Rough figures, taken from calculations and perturbed at random

Crystal; Symmetry; System; Theory; Remark; Result
anatase TiO2; I41/amd; vacancy of O next to a vacancy of Ti; approximate DFT-HSE06; "the host may rearrange around v_O–v_Ti(+1); the host may rearrange around v_Ti(-1)"; E_bind (V_O²⁺ + V_Ti⁻ ⇌ (V_O-V_Ti)⁺, energy released on pairing) 1.23 eV
monoclinic zirconium(IV) oxide; P2_1/c; (N_O + Hf_Zr) complex; approximate DFT-HSE06; Hf_Zr–N_O(+5) may not be converged; E_bind (Fermi level at the host's own trapped hole's level, energy released on pairing) 0.18 eV
rutile tin(IV) oxide; -; diffusion of interstitial Br, 1+ charge state; approximate DFT-HSE06; -; migration energy barrier along the [0 0 1] direction 0.9 eV
zincblende boron nitride; -; (S_N + C_B) complex; approximate DFT-HSE06; C_B–S_N can rearrange into a lower defect; (2+/+) defect level above the top of the valence band 3.96 eV
4H-SiC; P63mc; P on Si's site next to interstitial H; approximate DFT-HSE06; -; E_bind (EF at the VBM, energy released on pairing) -0.58 eV
monoclinic ordered Hf0.5Zr0.5O2; Pc; (H_i + Sc_Hf) complex, modeled as an ordered alloy; approximate DFT-HSE06; -; E_bind (Sc_Hf⁻ + H_i⁺ ⇌ (Sc_Hf-H_i)⁰, energy released on pairing) 0.34 eV
diamond-cubic germanium; -; diffusion of interstitial Al, 1+ charge state; approximate DFT-r2SCAN; -; migration barrier in all three dimensions 0.93 eV
c-boron monoarsenide; -; (H_i + Be_B) complex; approximate DFT-HSE06; -; E_bind (neutral defects, energy released on pairing) 2.1 eV
monoclinic indium gallium zinc oxide; P2/m; (Mg_Zn + Al_Zn) complex, modeled as an ordered alloy; approximate DFT-HSE06; -; E_bind (Al_Zn⁺ + Mg_Zn⁰ ⇌ (Al_Zn-Mg_Zn)⁺, energy released on pairing) -0.24 eV
cubic carbon; Fd-3m; (Sn_C + P_C) complex; approximate DFT-HSE06; -; E_bind (EF at the VBM, energy released on pairing) -2.27 eV
tetragonal hafnium(IV) silicate; I4_1/amd; (Ti_Hf + Si_Hf) complex; approximate DFT-HSE06; -; E_bind (Si_Hf⁰ + Ti_Hf⁰ ⇌ (Si_Hf-Ti_Hf)⁰, energy released on pairing) 0 eV
GaP; F-43m; Al migration by the interstitial mechanism, zinc-blende, charge +1; approximate DFT-HSE06; -; migration barrier in all three dimensions 1.23 eV
rhombohedral perovskite lanthanum aluminium oxide; -; V_La; approximate DFT-HSE06; -; (2-/3-) defect level above the top of the valence band 0.98 eV
alpha-quartz germanium(IV) oxide; -; (H_i + Hf_Ge) complex; approximate DFT-HSE06; -; E_bind (neutral defects, energy released on pairing) 0.14 eV
rocksalt titanium(III) nitride; -; V_Ti-mediated Pt_Ti diffusion; approximate DFT-r2SCAN; -; migration barrier in all three dimensions 3.65 eV
baddeleyite-type hafnium(IV) oxide; -; (N_O + Ca_Hf) complex; approximate DFT-HSE06; -; E_bind (Ca_Hf²⁻ + N_O⁴⁺ ⇌ (Ca_Hf-N_O)²⁺, energy released on pairing) 2.8 eV
alpha-quartz SiO2; P3221; Sn on Si's site next to a vacancy of Si; approximate DFT-HSE06; "Sn_Si–v_Si(0) may not be converged; Sn_Si–v_Si can rearrange into a lower defect"; E_bind (neutral defects, energy released on pairing) 1.28 eV
diamond cubic Si; Fd-3m; Ge on Si's site next to Se on Si's site; approximate DFT-HSE06; -; E_bind (EF at midgap, energy released on pairing) 0.36 eV
wurtzite gallium mononitride; P6_3mc; (F_i + S_N) complex; approximate DFT-HSE06; "the host may rearrange around S_N–F_i(+2); F_i can rearrange into a lower defect"; E_bind (S_N⁺ + F_i⁺ ⇌ (S_N-F_i)²⁺, energy released on pairing) 0.43 eV
Ti; P63/mmc; Mn migration by the vacancy mechanism, hcp, on Ti's site, paired with a vacancy of Ti; approximate DFT-r2SCAN; -; energy barrier for migration within the (0 0 1) plane 0.7 eV
hexagonal lanthanum sesquioxide; -; diffusion of interstitial P, 5+ charge state; approximate DFT-r2SCAN; The lowest form's or the saddle's largest moves, in the smaller cell and then in HSE06, add up to over 0.8 Å, so HSE06's value is less sure; energy barrier for migration within the (0 0 1) plane 2.08 eV
α-aluminum(III) oxide; R-3c; (Mg_Al + Ca_Al) complex; approximate DFT-HSE06; -; E_bind (Ca_Al⁰ + Mg_Al⁰ ⇌ (Ca_Al-Mg_Al)⁰, energy released on pairing) 0.89 eV
sphalerite zinc telluride; -; (V_Zn + V_Te) complex; approximate DFT-HSE06; v_Te can rearrange into a lower defect; E_bind (EF at the VBM, energy released on pairing) 0.84 eV
zincblende Si0.5Ge0.5; -; (H_i + B_Si) complex, modeled as an ordered alloy; approximate DFT-HSE06; "B_Si–H_i(0) can rearrange into a lower defect; B_Si(-1) can rearrange into a lower defect"; E_bind (neutral defects, energy released on pairing) 1.48 eV